crystal	space group	case	method	remark	result
Mg2CdZn2Te5	I-4m2	Li replacing Cd (Li(Cd))	ML-HSE06	further charges may be stable	(0/1−) thermodynamic transition level above the valence band edge 0.1 eV
Al3Cd on amorphous Al2O3	-	-	ML-r2SCAN	a learned potential made the glass	unrelaxed work of adhesion 1.4 J/m^2
Lu3O2F5	Pnma	interstitial O	ML-HSE06	further charges may be stable	(1+/0) thermodynamic transition level above the valence band edge 1.0 eV
Rb3NaSnO4	P21/c	-	ML-HSE06	-	estimated energy band gap 3.9 eV
Ta5W2(20-21)	P-6m2	-	ML-r2SCAN	-	H adsorption energy (r2SCAN) -1.2 eV
KScS2	R-3m	at a temperature of 300 K	ML-r2SCAN+rVV10	-	lattice contribution to thermal conductivity in the isotopically pure limit 6 W/m-K
YCu2 on top of 6H-SiC(000-1)	-	-	ML-r2SCAN with HSE06 band edges	this method failed a lab check	electron Schottky barrier 1.9 eV
a-HfO2/NiCr interface	-	-	ML-r2SCAN	a learned potential made the glass	unrelaxed work of adhesion 2.5 J/m^2
W	Im-3m	dilute Sr solute	ML-r2SCAN	-	solution energy referenced to the solute's elemental chemical potential 6.3 eV
Ti(0001) contact to BaNiO3(11-20)	-	-	ML-r2SCAN+rVV10 with HSE06 band edges	this method failed a lab check	electron Schottky barrier 0.5 eV
TiPdGe on top of Si(110), with W segregation	-	-	ML-r2SCAN with HSE06 band edges	this method failed a lab check	electron Schottky barrier 0.4 eV
Zr7N9	C2/m	-	ML-r2SCAN	-	formation enthalpy -1.8 eV/atom